A fitted model's guesses for possibly hypothetical materials (not calculations)

ML-r²SCAN run on monoclinic CsNb3O8 (100) in P2_1/m, No. 11, from the bulk band edges finished: ionization potential = 5.14 eV
ML-r2SCAN with HSE06 band edges run on tetragonal hafnium oxide, native hafnium interstitial (remark: further charges may be stable) finished: transition level above valence band (+1/0) = 4.77 eV
an ML model of a learned potential run on amorphous Ge28Te21Se51 finished: density = 4.38 g/cm³
ML-r2SCAN with HSE06's shift run on a-B0.51La0.33Ti0.16O1.58 (remark: a learned potential made the glass; this method failed a lab check) finished: predicted Tauc gap = 4.53 eV
an ML model of a dielectric-dependent hybrid + spin-orbit coupling run on interface of Sr0.5Pb0.5GeO3 with PbTiO3 on Ba0.5Pb0.5SnO3(001) (remark: this method failed a lab check) finished: hole barrier from the first layer into the second = -0.33 eV
ML-r²SCAN run on Sr3BaSn4O12 in P63mc finished: electronic permittivity = 3.77
ML-r2SCAN with hybrid band edges run on SiGe with an amorphous Al0.9Ga0.1O1.09N0.27 overlayer (remark: a learned potential made the glass; this method failed a lab check) finished: electron barrier = 1.49 eV
ML-HSE06 run on monoclinic NaInZrTeSe6 in C2, No. 5 finished: predicted band gap = 1.45 eV